Estimated by a model fitted to DFT

- 4H-SiC (P63mc), Cd atom occupying a Si site paired with a V_C vacancy: ML-predicted HSE06 binding energy (positive if they attract) (between neutral defects) 5.47 eV